# Learned estimates of DFT results for known or invented materials

## Tl-doped Cu at 900 K
ML-r2SCAN meta-GGA results
ΔG_seg (bulk → GB): -0.72 eV

## Mg in Pt at 900 K
ML-r2SCAN meta-GGA results
ΔG_seg (bulk → GB): 0.06 eV

## B in hcp Co at 750 K
ML-r2SCAN meta-GGA results
ΔG_seg (bulk → GB): -1.28 eV

## H in Cu at 800 K
ML-r2SCAN meta-GGA results
ΔG_seg (bulk → GB): -0.20 eV

## Sc in Co at 600 K
ML-r2SCAN meta-GGA results
ΔG_seg (bulk → GB): -0.80 eV

## Sn solute in hcp Co at 900 K
ML-r2SCAN meta-GGA results
ΔG_seg (bulk → GB): -0.55 eV

## S-doped Ni at 400 K
ML-r2SCAN meta-GGA results
ΔG_seg (bulk → GB): -1.29 eV

## Zn in Ir at 750 K
ML-r2SCAN meta-GGA results
ΔG_seg (bulk → GB): -0.31 eV

## Zr-doped Ta at 500 K
ML-r2SCAN meta-GGA results
ΔG_seg (bulk → GB): -0.54 eV

## In-doped Ru at 700 K
ML-r2SCAN meta-GGA results
ΔG_seg (bulk → GB): -0.73 eV

## Mg-doped Mo at 550 K
ML-r2SCAN meta-GGA results
ΔG_seg (bulk → GB): -0.53 eV

## N-doped Al at 650 K
ML-r2SCAN meta-GGA results
ΔG_seg (bulk → GB): -0.34 eV